Machine-learning estimates (not simulated directly):

With an ML model of a learned potential, we obtain for a-Mg₂₃.₃Al₁₇.₆Si₃.₁O₅₅.₉ a volumetric mass density of 2.86 g/cc.

Calculations on amorphous Si46Sr31Ta23 oxynitride with 14% N with an ML model of a learned potential yield a volumetric mass density of 4.51 g/cc.

With an ML model of a learned potential, we obtain for amorphous Ta90Al10 oxide a volumetric mass density of 6.08 g/cc.

Calculations on amorphous Ga32Si49Se19 with an ML model of a learned potential yield a volumetric mass density of 4.08 g/cc.